Estimates, from a fitted model

# ML-estimated formation enthalpy [eV/at.]
Ag5Te3: -0.12
Pr2O2Te2: -2.53
Rb2H2TeO5: -1.49
LuB5: -0.47
Li2V2CuO7 [C2/c]: -2.21
O4Rb2Te: -1.64
NiGaLu3S7 [P63]: -1.65
CdIr3: 0.08